# Neural-network predictions for possibly hypothetical materials

ML-DFT-r2SCAN run on amorphous boron lanthanum oxide (La/(B+La) = 0.27) (remark: a learned potential made the glass) finished: ε_s = 10
ML-DFT-r2SCAN run on amorphous In0.42Ga0.32Zn0.16Sn0.1Ox (remark: a learned potential made the glass) finished: ε_s = 14
ML-DFT-r2SCAN run on amorphous B32Te32Se36 (remark: a learned potential made the glass) finished: ε_s = 11
ML-DFT-r2SCAN run on amorphous Si-Zr-O-N (cation ratio Si:Zr = 86:14, N/(N+O) = 0.22) (remark: a learned potential made the glass) finished: ε_s = 6.2
ML-DFT-r2SCAN run on amorphous Ge–Sb–Te (35 at.% Ge, 12 at.% Sb and 53 at.% Te) (remark: a learned potential made the glass) finished: ε_s = 38
ML-DFT-r2SCAN run on amorphous Zr59Mg23Si18 oxide (remark: a learned potential made the glass) finished: ε_s = 17
ML-DFT-r2SCAN run on amorphous Mg0.52Ge0.48Ox (remark: a learned potential made the glass) finished: ε_s = 10
ML-DFT-r2SCAN run on amorphous In0.75P0.17Mg0.08Ox (remark: a learned potential made the glass) finished: ε_s = 14